Estimates for ideal, clean interfaces

hexagonal Mg(0001) on top of tetragonal AgGaSe2(110) by ML-r2SCAN+rVV10 (remark: this method failed a lab check: work of separation) => work of separation 0.92 J/m²
cubic Pd(111) on top of cubic LiH(100) by ML-r2SCAN+rVV10 (remark: this method failed a lab check: work of separation) => work of separation 1.69 J/m²
Pm-3n Mo3Ge(111) on P-3m1 Pd3P2S8(0001) by ML-r2SCAN+rVV10 (remark: this method failed a lab check: work of separation) => work of separation 2.49 J/m²
Pm-3m TbMg(110) on Fddd BaAu2P4(001) by ML-r2SCAN+rVV10 (remark: this method failed a lab check: work of separation) => work of separation 2.43 J/m²
tetragonal CuAu(101) on top of rhombohedral AgInO2(01-12) by ML-r2SCAN+rVV10 (remark: this method failed a lab check: work of separation) => work of separation 1.32 J/m²
V(110)/LiYF4(112) stack by ML-r2SCAN+rVV10 (remark: this method failed a lab check: a work of adhesion's change between two substrates) => work of separation 0.82 J/m²
cubic InAs(110) on top of tetragonal Dy2O2Te(103) by ML-r2SCAN+rVV10 => work of separation 0.55 J/m²
hexagonal Sr(0001) on top of rhombohedral NaScO2(10-14) by ML-r2SCAN+rVV10 (remark: this method failed a lab check: work of separation) => work of separation 0.41 J/m²
Pnma Sb2S3(101) on Cc Cu2SnS3(010) by ML-r2SCAN+rVV10 => work of separation 0.4 J/m²
tetragonal ZrSiSe(001) on top of cubic ThTe(110) by ML-r2SCAN+rVV10 => work of separation 1.06 J/m²
Pm-3m YAg(110) on I4/mmm Ba2ZrS4(110) by ML-r2SCAN+rVV10 (remark: this method failed a lab check: work of separation) => work of separation 1.44 J/m²
R-3m LiPb(11-20) on P4/mbm Mo3B2(110) by ML-r2SCAN+rVV10 => work of separation 2.43 J/m²
P42/mnm MoO2(100) on Fm-3m CoSi2(111) by ML-r2SCAN+rVV10 => work of separation 1.56 J/m²
hexagonal Ta2GaC(0001) on top of tetragonal HfSiO4(101) by ML-r2SCAN+rVV10 (remark: this method failed a lab check: work of separation) => work of separation 1.71 J/m²
F-43m ZnS(111)A on R-3m GeSb2Te4(0001) by ML-r2SCAN+rVV10 => work of separation 0.25 J/m²
rhombohedral Ni3C(11-23) on top of cubic Mg2Sn(111) by ML-r2SCAN+rVV10 (remark: this method failed a lab check: work of separation) => work of separation 1.98 J/m²
cubic NdHg(111) on top of orthorhombic ScGe(010) by ML-r2SCAN+rVV10 => work of separation 1.55 J/m²
orthorhombic LaAsTe(001) on top of rhombohedral CuAlO2(01-12) by ML-r2SCAN+rVV10 => work of separation 0.69 J/m²
hexagonal Sr(10-11) on top of cubic Pd(111) by ML-r2SCAN+rVV10 => work of separation 2.91 J/m²
tetragonal CdZnTe2(001) [zincblende (100)] on top of cubic Li3Sb(110) by ML-r2SCAN+rVV10 => work of separation 0.81 J/m²
C2/m CuAl(11-2) on Fm-3m Ni(100) by ML-r2SCAN+rVV10 => work of separation 4.09 J/m²
Pm-3m ScPt(110) on I-42d MgGeAs2(001) by ML-r2SCAN+rVV10 (remark: this method failed a lab check: work of separation) => work of separation 1.87 J/m²
Pm-3m TmAu(110) on Imma BaPbO3(121) by ML-r2SCAN+rVV10 (remark: this method failed a lab check: work of separation) => work of separation 3.55 J/m²
cubic Ni3Ge(100) on top of cubic Si(100) by ML-r2SCAN+rVV10 (remark: this method failed a lab check: work of separation) => work of separation 3.99 J/m²